A fitted model's guesses (not simulated directly).

compound & symmetry & case & method & remark & result \\
\hline
WOF$_4$ & P$\bar{4}$, no. 81 & - & ML-r2SCAN+rVV10 & - & spacing of the two lowest CBs 0.03 eV \\
P63/mmc Ti2AlC(0001) on I-42m Ag2ZnSnS4(110) & - & - & ML-r2SCAN+rVV10 with HSE06 band edges & this method failed a lab check & barrier height Φ$_{Bp}$ 1.06 eV \\
Zr$_2$Hg & I4/mmm, no. 139 & - & ML-DFT-r2SCAN & - & smallest principal value of unscreened ħω_p 3.73 eV \\
In2CoTiF8 & P-1 & - & ML-r2SCAN+U+rVV10 shifted to the HSE06 gap & - & n(589 nm) 1.97 \\
SrPNF12 & P1 & - & ML-r2SCAN+rVV10 and r2SCAN & - & highest infrared-active longitudinal optical mode frequency 1404 cm^-1 \\
Cu$_2$NbGe & Fm$\bar{3}$m, no. 225 & - & ML-DFT-r2SCAN & - & visible light transmittance of a 10 nm film 23.7 % \\
ZrSnO$_4$ & Cmmm, no. 65 & (100) surface plane, from the bulk band edges & ML-DFT-HSE06 & - & CBM depth below vacuum 4.75 eV \\
ZnFeS2O6 & P1 & - & ML-r2SCAN+rVV10 & - & maximum local magnetic moment 3.31 μ_B \\
Ba$_8$LiAu$_3$ & R$\bar{3}$m, no. 166 & - & ML-r2SCAN+rVV10 & - & magnetic moment per atom 0.046 μ_B/atom \\
PuTi$_3$NiSn$_3$Pt$_2$ & P1, no. 1 & - & ML-DFT-r2SCAN & - & density of states at the Fermi level with spin-orbit coupling 0.346 per eV per atom \\
a-As$_{51}$Te$_{28}$Se$_{21}$ (at.%) & - & - & ML-r2SCAN+rVV10 & a learned potential made the glass & mean coordination number 2.5 \\
Bi$_2$Ge$_3$O$_9$ & P6$_3$/m, no. 176 & - & ML-DFT-r2SCAN & - & ab-plane effective electron mass 1.01 m0 \\
monoclinic cadmium magnesium uranium oxide (Cd2MgUO6) & P21/c, No. 14 & - & ML-DFT-r2SCAN & - & bulk modulus divided by modulus of rigidity 2.45 \\
NaNbO$_3$ & P6$_3$/mmc, no. 194 & - & ML-DFT-r2SCAN & - & effective hole mass along the crystallographic c axis 2.09 m0 \\
Ti$_2$N$_2$O & P6$_3$/mmc, no. 194 & - & ML-DFT-r2SCAN & - & infrared intensity I$_{IR}$ of the strongest IR-active phonon 7476 km/mol \\
SrSn(PO$_4$)$_2$ & P$\bar{1}$, no. 2 & (011) surface plane, from the bulk band edges & ML-DFT-r2SCAN & - & CBM depth below vacuum 3.84 eV \\
ScRh5Zn2 & I4/mmm & - & ML-DFT-r2SCAN & - & maximum Drude plasma frequency 4.16 eV \\
TbS & Fm$\bar{3}$m, no. 225 & - & ML-r2SCAN+rVV10 & - & reflectance (λ = 633 nm) 88.1 % \\
AgAl5Te8 & F-43m & - & ML-DFT-r2SCAN & - & energy-harvesting figure of merit FOM_max 0.06 GPa \\
Nb2Cr3Ir & P63/mmc & - & ML-DFT-r2SCAN & - & D(E$_F$) 0.90 per eV per atom \\
K2TeBr6 & P21/c & - & ML-r2SCAN+rVV10 & - & vibrational Helmholtz energy A$_{vib}$ at 50 K 15.3 meV/atom \\
Zr$_3$Al$_3$Ga$_3$P$_7$Pb & Cm, no. 8 & - & ML-DFT-r2SCAN & - & mean atomic volume 19.7 A^3/atom \\
Ti$_3$CoC$_4$ & Cmmm, no. 65 & - & ML-DFT-r2SCAN & - & N(E$_F$) 0.277 per eV per atom \\
Sr$_6$Mn$_8$Ag$_3$Ge$_9$Rh$_4$ & P2/m, no. 10 & - & ML-DFT-r2SCAN & - & ε$_2$^inter(1 eV) 24.1 \\